Machine-learning estimates, not calculations

crystal, case, method, remark, E(0/1−) - E_VBM [eV]
m-HfO2, tantalum on the hafnium site neighboring a vanadium interstitial, ML-predicted HSE, shallow levels aren't counted, 4.84